Machine-learning estimates, not calculations

R-3m BaNiF6(10-10) on P4/mmm K2PdCl4(001) / ML-predicted r2SCAN+rVV10 / work of separation: 0.62 J/m²
Fe(110) on W2C(111) (ζ-Fe2N structure) / ML-predicted r2SCAN+rVV10 (remark: this method has passed no lab check, and failed one on pairs that react) / work of separation: 4.2 J/m²
Mo3Ge(110)/hexagonal CdSe(11-20) junction / ML-predicted r2SCAN+rVV10 (remark: this method failed a lab check: work of separation) / work of separation: 2.25 J/m²
Ti2O3(11-20)/rhombohedral LaAlO3(11-20) junction / ML-predicted r2SCAN+rVV10 (remark: this method failed a lab check: work of separation) / work of separation: 2.82 J/m²
HfH2(101)/BaGeO3(001) junction / ML-predicted r2SCAN+rVV10 (remark: this method failed a lab check: work of separation) / work of separation: 0.95 J/m²
I4/mmm Sm2O2Te(101) on I41/amd HfSiO4(100) / ML-predicted r2SCAN+rVV10 / work of separation: 1.11 J/m²
P-3m1 CaMg2N2(10-11) on Ibam Ba2ZnSb2(010) / ML-predicted r2SCAN+rVV10 / work of separation: 0.51 J/m²
V(110) on MgGa2O4(001) (spinel structure) / ML-predicted r2SCAN+rVV10 (remark: this method failed a lab check: a work of adhesion's change between two substrates) / work of separation: 1.88 J/m²
ZrN(100)/CaCd2As2(0001) junction / ML-predicted r2SCAN+rVV10 (remark: this method failed a lab check: work of separation) / work of separation: 1.02 J/m²
Ti(0001) on ZrC(001) (rock salt structure) / ML-predicted r2SCAN+rVV10 (remark: this method has passed no lab check, and failed one on pairs that react) / work of separation: 3.53 J/m²
Fe3Al2Si4(010)/Ba3MgNb2O9(11-20) junction / ML-predicted r2SCAN+rVV10 (remark: this method failed a lab check: work of separation) / work of separation: 1.87 J/m²
PdCu3(110)/Lu2WO6(101) junction / ML-predicted r2SCAN+rVV10 (remark: this method failed a lab check: work of separation) / work of separation: 1.55 J/m²
AlGaAs2(100) [zincblende (110)]/SrHCl(001) junction / ML-predicted r2SCAN+rVV10 / work of separation: 0.2 J/m²
MoSe2(0001)/ZrS2(0001) junction / ML-predicted r2SCAN+rVV10 / work of separation: 0.33 J/m²
In(001)/ZnAl2S4(100) junction / ML-predicted r2SCAN+rVV10 (remark: this method failed a lab check: work of separation) / work of separation: 0.34 J/m²
Fe3O4(100)/Sr2Nb2O7(010) junction / ML-predicted r2SCAN+rVV10 (remark: this method failed a lab check: work of separation) / work of separation: 1.13 J/m²
P63/mmc Pt2Si3(0001) on P42/mnm IrO2(101) / ML-predicted r2SCAN+rVV10 / work of separation: 3.14 J/m²
Im-3m W(110) on Fm-3m HfB12(100) / ML-predicted r2SCAN+rVV10 / work of separation: 5.29 J/m²
Y5Si3(10-10)/hexagonal Si3N4(10-10) junction / ML-predicted r2SCAN+rVV10 (remark: this method failed a lab check: work of separation) / work of separation: 2.87 J/m²
I4/mcm Zr2Si(101) on I4/mcm Hf2Si(101) / ML-predicted r2SCAN+rVV10 / work of separation: 4.85 J/m²
W2B(211)/Ge(100) junction / ML-predicted r2SCAN+rVV10 (remark: this method failed a lab check: work of separation) / work of separation: 2.85 J/m²
Pca21 Bi2MoO6(100) on Fm-3m LiF(100) / ML-predicted r2SCAN+rVV10 / work of separation: 0.47 J/m²
Pt3Ge2(101)/BaTiF6(10-10) junction / ML-predicted r2SCAN+rVV10 (remark: this method failed a lab check: work of separation) / work of separation: 0.29 J/m²
Cmcm SrSn(111) on P-3m1 CaZn2As2(10-11) / ML-predicted r2SCAN+rVV10 (remark: this method failed a lab check: work of separation) / work of separation: 0.68 J/m²
V6C5(0001)/TaS2(0001) junction / ML-predicted r2SCAN+rVV10 / work of separation: 1.54 J/m²
IrO2(110)/HgCdTe2(100) [zincblende (110)] junction / ML-predicted r2SCAN+rVV10 (remark: this method failed a lab check: work of separation) / work of separation: 1.44 J/m²
Nb5Se4(110)/BaO2(110) junction / ML-predicted r2SCAN+rVV10 (remark: this method failed a lab check: work of separation) / work of separation: 1.61 J/m²
Be(0001) bonded to LiTaO3(11−20) (lithium niobate type) / ML-predicted r2SCAN+rVV10 (remark: this method failed a lab check: a work of adhesion's change between two substrates) / work of separation: 1.28 J/m²
Fm-3m InTe(110) on R-3m PtCoO2(01-12) / ML-predicted r2SCAN+rVV10 / work of separation: 1.31 J/m²
Fm-3m Rh2P(111) on Fd-3m LaNi2(111) / ML-predicted r2SCAN+rVV10 / work of separation: 2.79 J/m²
V6Si5(110)/WSi2(001) junction / ML-predicted r2SCAN+rVV10 / work of separation: 3.6 J/m²
I41/amd Mg2NF(100) on R-3m RbSmO2(10-14) / ML-predicted r2SCAN+rVV10 / work of separation: 0.95 J/m²